# Output of a DFT surrogate for known or invented materials

Within ML-DFT-r2SCAN, Nb4W2Si5 (Ibam) is found to have a cohesive energy of 6.46 eV/atom. Within ML-DFT-r2SCAN, the neodymium vanadium oxide NdVO4 (P4/nbm) is found to have a cohesive energy of 6.55 eV/atom.